A fitted model's guesses for materials that may not exist (not calculations)

When the (0001) surface of SmGa2La [P312] is calculated with ML-r2SCAN, the work function Φ is 2.63 eV.